{"formula": "triclinic Rb2SiTe2S", "sg": "P-1, triclinic", "xc": "ML-r²SCAN+rVV10 shifted to the HSE06 gap", "n(0)": 2.10}
{"formula": "orthorhombic YAuSnTe3", "sg": "Pnma, orthorhombic", "xc": "ML-r²SCAN+rVV10 shifted to the HSE06 gap", "n(0)": 3.88}
{"formula": "YScGa3H2Br3F4", "sg": "P21/c", "xc": "ML-r²SCAN+rVV10 shifted to the HSE06 gap", "n(0)": 2.04}
{"formula": "tetragonal Cs2CuBr7", "sg": "I4/mmm, tetragonal", "xc": "ML-r²SCAN+rVV10 shifted to the HSE06 gap", "n(0)": 2.92}